Estimated by a model fitted to DFT

## Ti₂Se(100)/LiAlGe(110)
ML-r2SCAN+rVV10 results
remark: this method failed a lab check: work of separation
work of separation: 1.83 J m⁻²

## Fm-3m Mg2Sn(111) on P63mc CdSe(10-10)
ML-r2SCAN+rVV10 results
work of separation: 0.7 J m⁻²

## CdTe(110)/BaAgSb(10-10)
ML-r2SCAN+rVV10 results
work of separation: 0.72 J m⁻²

## Pt₂Si(101)/YGe₃(001)
ML-r2SCAN+rVV10 results
work of separation: 2.65 J m⁻²

## Pd₄S(001)/TbAs(100)
ML-r2SCAN+rVV10 results
work of separation: 2.45 J m⁻²

## Fm-3m VN(100) on F-43m NiMnSb(110)
ML-r2SCAN+rVV10 results
work of separation: 1.92 J m⁻²

## ScSi(111)/Na(100)
ML-r2SCAN+rVV10 results
work of separation: 0.85 J m⁻²

## P42/mnm SnO2(100) on Pnnm PtO2(110)
ML-r2SCAN+rVV10 results
work of separation: 0.96 J m⁻²

## BiO₂(100)/ZrSe₃(001)
ML-r2SCAN+rVV10 results
work of separation: 0.23 J m⁻²

## Pt₅Se₄(001)/Nb₃Te(110)
ML-r2SCAN+rVV10 results
work of separation: 2.98 J m⁻²

## ThRh₃(100)/PrOCl(001)
ML-r2SCAN+rVV10 results
remark: this method failed a lab check: work of separation
work of separation: 1.08 J m⁻²

## I4/mcm Mo5Si3(100) on Fd-3m ScNi2(100)
ML-r2SCAN+rVV10 results
work of separation: 4.34 J m⁻²

## ScAl₃(100)/bixbyite-type Pr₂O₃(100)
ML-r2SCAN+rVV10 results
remark: this method failed a lab check: work of separation
work of separation: 1.37 J m⁻²

## LaPd₃(111)/Mg₂GeO₄(111)
ML-r2SCAN+rVV10 results
remark: this method failed a lab check: work of separation
work of separation: 2.35 J m⁻²

## ZrSi(010)/TlBr(100)
ML-r2SCAN+rVV10 results
remark: this method failed a lab check: work of separation
work of separation: 0.43 J m⁻²

## ZrRh₃(111)/MnPt(101)
ML-r2SCAN+rVV10 results
work of separation: 4.43 J m⁻²

## Nb(110)/AlTaO₄(010)
ML-r2SCAN+rVV10 results
remark: this method failed a lab check: work of separation
work of separation: 2.03 J m⁻²

## CoAl(110)/rock salt-structured NbN(110)
ML-r2SCAN+rVV10 results
remark: this method has passed no lab check, and failed one on pairs that react
work of separation: 3.35 J m⁻²

## Nb₄AlC₃(0001)/SrGa₄(101)
ML-r2SCAN+rVV10 results
work of separation: 3.25 J m⁻²

## HfSiS(001)/Cs₂SnCl₆(100)
ML-r2SCAN+rVV10 results
remark: this method failed a lab check: work of separation
work of separation: 0.22 J m⁻²

## Sr₃Ti₂O₇(001)/KH(100)
ML-r2SCAN+rVV10 results
work of separation: 0.87 J m⁻²

## CoGa(110)/CdP₂(100)
ML-r2SCAN+rVV10 results
remark: this method failed a lab check: work of separation
work of separation: 1.14 J m⁻²

## MnGa(001)/CdCl₂(0001)
ML-r2SCAN+rVV10 results
remark: this method failed a lab check: work of separation
work of separation: 0.49 J m⁻²

## Dy(0001)/LuNiSb(110)
ML-r2SCAN+rVV10 results
remark: this method failed a lab check: work of separation
work of separation: 2.32 J m⁻²

## RbGeI₃(110)/LaCuOSe(100)
ML-r2SCAN+rVV10 results
work of separation: 0.33 J m⁻²

## Cu(100)/TaB₂(0001)
ML-r2SCAN+rVV10 results
work of separation: 4.1 J m⁻²

## NbO(110)/Cu₃Sn(100)
ML-r2SCAN+rVV10 results
work of separation: 1.52 J m⁻²

## InAs(100)/HfPdSn(100)
ML-r2SCAN+rVV10 results
work of separation: 2.47 J m⁻²

## Al(100)/MgF₂(101)
ML-r2SCAN+rVV10 results
remark: this method failed a lab check: work of separation
work of separation: 0.35 J m⁻²

## SrMg(110)/OsP₂(001)
ML-r2SCAN+rVV10 results
remark: this method failed a lab check: work of separation
work of separation: 2.53 J m⁻²

## TeO₃(0001)/hexagonal CdSe(10-10)
ML-r2SCAN+rVV10 results
work of separation: 1.62 J m⁻²

## P4/mbm Ta3B2(111) on Fd-3m LuIr2(111)
ML-r2SCAN+rVV10 results
work of separation: 5.42 J m⁻²